Machine-learning estimates, not calculations

ML-predicted r²SCAN+rVV10 gives Ba(110) on IrO2(100) (rutile structure) (remark: this method has passed no lab check, and failed one on pairs that react) a work of separation of 3.51 J m⁻².
ML-predicted r²SCAN+rVV10 predicts that a V2B3 (010)/RuO2 (110) stack has a work of separation of 5.17 J m⁻².